Estimates for ideal, clean interfaces

When rhombohedral Ti₈C₅(0001) covered by hexagonal Ta₅N₆(0001) is calculated with ML-predicted r2SCAN+rVV10, the interface separation energy is 2.76 J m-2.
When Pm-3m HoHg(110) on C2/m CoGe(001) is calculated with ML-predicted r2SCAN+rVV10, the interface separation energy is 3.06 J m-2.
We ran ML-predicted r2SCAN+rVV10 on C2/m NbAs2(001) on Fm-3m CaF2(111) (remark: this method failed a lab check: work of separation) and found that its interface separation energy is 0.72 J m-2.
We ran ML-predicted r2SCAN+rVV10 on P-6m2 MoP(10-10) on P21/c LaTaO4(011) (remark: this method failed a lab check: work of separation) and found that its interface separation energy is 0.72 J m-2.